Estimated by a model fitted to DFT

[ML-predicted HSE06] fluorite CaF2, first-neighbour pair formed by the K interstitial and a single Zn atom replacing Ca (remark: shallow levels aren't counted): transition level for +2/+1 relative to the VBM = 0.8 eV
[ML-predicted HSE06] β-Si3N4, nearest-neighbor pair of Ga at a N site and B substituting for Si: binding energy (positive if they attract) (B_Si(-1) + Ga_N(+1) → B_Si–Ga_N(0)) = 2.03 eV
[surrogate HSE06] cubic GaAs, substitutional gallium on the arsenic sublattice paired with a tantalum atom occupying a gallium site: neutral-state association energy = 2.18 eV
[ML-predicted HSE06] 4H-SiC, Ga on C's site next to Ga on Si's site: defect-pair binding energy for Ga_C(+1) + Ga_Si(-1) → Ga_C–Ga_Si(0) = 1.05 eV
[estimated HSE06] β-Ga2O3, Fe substituting for Ga paired with a Lu atom occupying a Ga site (remark: shallow levels aren't counted): ε(+1/0) above the valence band maximum = 0.76 eV
[estimated HSE06] α-quartz SiO2, F on the O sublattice and an interstitial Cu atom on neighbouring sites (remark: shallow levels aren't counted): transition level above valence band (+3/+2) = 0.61 eV
[ML-predicted HSE06] wurtzite ZnO, Ag on Zn's site next to a vacancy of O (remark: shallow levels aren't counted): charge transition level (+1/-1) below the conduction band minimum = 0.52 eV
[ML-HSE06] bulk 2H-MoS2, B_Mo-V_Mo complex: binding energy (positive if they attract) (B_Mo(-1) + v_Mo(0) → B_Mo–v_Mo(-1)) = 1.44 eV
[ML-predicted HSE06] ceria (CeO2) [Fm-3m], interstitial Cr next to interstitial Mn: binding energy (positive if they attract) (Cr_i(+1) + Mn_i(+1) → Cr_i–Mn_i(+2)) = 0.72 eV
[estimated HSE06] bulk 2H-WSe2, In on W's site next to interstitial H (remark: shallow levels aren't counted): ε(0/-1) − E_V = 0.21 eV
[surrogate r2SCAN] Al2O3 [C2/m], As_O bound to a nearest-neighbour O vacancy, q = +1, θ-phase: migration barrier = 3.01 eV
[estimated HSE06] diamond cubic Si, nearest-neighbor pair of In in place of one Si atom and substitutional Cl on the Si sublattice: fixed-charge binding energy (q = 0) = 1.64 eV
[ML-estimated r2SCAN] GaP, N(i)^+1, zinc-blende: rate-limiting migration barrier = 1.43 eV
[estimated HSE06] Hf0.5Zr0.5O2 in hafnia's polar orthorhombic form, with Hf and Zr in alternate (001) planes, In replacing a Zr atom paired with a Co_i interstitial: reaction energy gain for In_Zr(-1) + Co_i(+1) → In_Zr–Co_i(0) = 0.37 eV
[ML-HSE06] monoclinic HfO2 [P21/c], single Fe atom replacing Hf directly beside the Nb_Hf substitutional defect: defect-pair binding energy for Fe_Hf(-2) + Nb_Hf(+1) → Fe_Hf–Nb_Hf(-1) = 0.68 eV
[ML-HSE06] zinc-blende BAs, As on B's site next to Ba on B's site (remark: shallow levels aren't counted): ε(+1/0) referenced to the valence band edge = 1.34 eV
[estimated r2SCAN] rutile SnO2, Ta atom at an interstitial site, q = +2: migration barrier = 1.41 eV
[ML-predicted HSE06] monoclinic ZrO2, first-neighbour pair formed by Si on the O sublattice and the I_O substitutional defect (remark: shallow levels aren't counted): +1/-1 level, VBM-referenced = 3.28 eV
[ML-predicted HSE06] Cu2O [Pn-3m], Sc atom occupying a Cu site paired with an extra, interstitial Cl atom: defect-pair binding energy for Sc_Cu(+2) + Cl_i(-1) → Sc_Cu–Cl_i(+1) = 1.28 eV
[ML-HSE06] h-BN [P63/mmc], N on B's site next to interstitial Fe (remark: shallow levels aren't counted): 0/-1 level relative to the VBM = 4.96 eV
[ML-estimated HSE06] wurtzite AlN [P63mc], Fe at a site normally held by Al and the V_Al defect on neighbouring sites: binding energy when E_F lies at the conduction band's bottom = -1.28 eV
[ML-predicted HSE06] rhombohedral LaAlO3, As-on-O substitution paired with the Lu-on-Al substitution at nearest-neighbour distance (remark: shallow levels aren't counted): +5/+3 charge-state transition energy above the VBM = 1.25 eV
[ML-estimated HSE06] anatase titania, defect pair of the vanadium interstitial and rhenium replacing titanium (remark: shallow levels aren't counted): transition level above valence band (+4/+3) = 2.75 eV
[ML-estimated HSE06] hexagonal La2O3, vacancy of O next to interstitial K: binding energy (positive if they attract) (v_O(+2) + K_i(+1) → v_O–K_i(+3)) = -0.05 eV
[ML-predicted HSE06] rock-salt MgO, Li atom occupying a Mg site beside Ca at a Mg site: complex binding energy, Ca_Mg(0) + Li_Mg(0) → Ca_Mg–Li_Mg(0) = 0.36 eV
[ML-estimated HSE06] zinc-blende InP [F-43m], nearest-neighbor pair of nitrogen on the phosphorus site and substitutional gallium on the phosphorus sublattice (remark: shallow levels aren't counted): 0/-1 level, VBM-referenced = 0.89 eV
[ML-predicted HSE] diamond (C), complex of a substitutional Sn dopant and an interstitial vanadium atom: binding energy (positive if they attract) (Fermi level at the valence band's top) = 0.66 eV
[surrogate HSE06] ZnTe [F-43m], interstitial Ru with charge +2, zinc-blende: energy barrier for diffusion (excluding formation) = 1.21 eV
[ML-predicted HSE06] bixbyite In2O3 [Ia-3], Be in place of one In atom paired with a Sc_In substitution: E_B (neutral) = 0.18 eV
[ML-predicted HSE06] hexagonal GeO2, As occupying one O site directly beside the Co_i defect (remark: shallow levels aren't counted): (+1/0) level measured from the valence band maximum = 3.3 eV
[surrogate HSE06] zircon-type HfSiO4, one Zn atom in place of a host Hf atom paired with a single Zr atom replacing Hf at nearest-neighbour distance: complex binding energy, Zn_Hf(-1) + Zr_Hf(0) → Zn_Hf–Zr_Hf(-1) = 0.09 eV